Machine-learning estimates, not calculations

beta-Ga$_{2}$O$_{3}$, oxygen on the gallium site complexed with a tellurium-for-oxygen substitution
functional: surrogate HSE06
pair binding energy for O$_{Ga}^{•}$ + Te$_{O}^{×}$ -> (O$_{Ga}$-Te$_{O}$)$^{•}$ (energy cost of separating the pair): 2.39 eV

CdTe, bromine-for-tellurium substitution complexed with an oxygen interstitial
functional: surrogate HSE06
pair binding energy for Br$_{Te}^{•}$ + O$_{i}^{×}$ -> (Br$_{Te}$-O$_{i}$)$^{•}$ (energy cost of separating the pair): 0.3 eV

3C-SiC, aluminum-for-silicon substitution complexed with a palladium-for-silicon substitution
functional: surrogate HSE06
pair binding energy for Al$_{Si}^{×}$ + Pd$_{Si}^{•}$ -> (Al$_{Si}$-Pd$_{Si}$)$^{•}$ (energy cost of separating the pair): 0.55 eV

anatase (TiO$_{2}$), silicon-for-titanium substitution complexed with a zirconium-for-titanium substitution
functional: estimated HSE06
remark: shallow levels aren't counted
ε(+1/0) − E$_{v}$: 0.68 eV

wurtzite GaN (space group P63mc), vacancy of N next to interstitial F
functional: ML-estimated HSE06
remark: shallow levels aren't counted
ε(+2/0) − E$_{v}$: 1.19 eV

wurtzite ZnO (space group P63mc), In on Zn's site next to interstitial F
functional: surrogate HSE06
remark: shallow levels aren't counted
ε(+1/0) − E$_{v}$: 0.02 eV

InP, gallium-for-indium substitution complexed with phosphorus on the indium site
functional: estimated HSE06
remark: shallow levels aren't counted
ε(+1/0) − E$_{v}$: 1.04 eV

2H-WSe$_{2}$, germanium-for-tungsten substitution complexed with a tin-for-tungsten substitution
functional: surrogate HSE06
pair binding energy for Ge$_{W}$′ + Sn$_{W}$′ -> (Ge$_{W}$-Sn$_{W}$)′′ (energy cost of separating the pair): -0.14 eV

diamond-cubic C, Cr$_{i}$ diffusion, net charge 0
functional: ML-estimated r2SCAN
migration barrier: 3.03 eV

hexagonal La2O3 (space group P-3m1), Li on La's site next to Mg on La's site
functional: surrogate HSE06
pair binding energy for neutral defects (energy cost of separating the pair): 0.79 eV

ZrN (space group Fm-3m), Ge migration by the vacancy mechanism, rock-salt, on Zr's site, paired with a vacancy of Zr
functional: surrogate r2SCAN
migration barrier: 3.13 eV

MgO (space group Fm-3m), Na migration by the interstitial mechanism, rock-salt, charge +1
functional: ML-estimated r2SCAN
migration barrier: 1.18 eV

ZnTe, niobium-for-zinc substitution complexed with a selenium-for-tellurium substitution
functional: ML-HSE06
remark: shallow levels aren't counted
ε(+1/0) − E$_{v}$: 1.27 eV

tetragonal SrTiO$_{3}$ (space group I4/mcm), silver-for-titanium substitution complexed with a magnesium-for-titanium substitution
functional: ML-predicted HSE06
pair binding energy for Ag$_{Ti}^{•}$ + Mg$_{Ti}^{×}$ -> (Ag$_{Ti}$-Mg$_{Ti}$)$^{•}$ (energy cost of separating the pair): 0.55 eV

ZrO2 (space group P21/c), Cd migration by the interstitial mechanism, monoclinic, charge +2
functional: surrogate r2SCAN
migration barrier: 2.41 eV

ferroelectric orthorhombic HfO$_{2}$, indium-for-hafnium substitution complexed with a scandium-for-hafnium substitution
functional: ML-estimated HSE06
pair binding energy for Fermi level at the host's own trapped hole's level (energy cost of separating the pair): 0.71 eV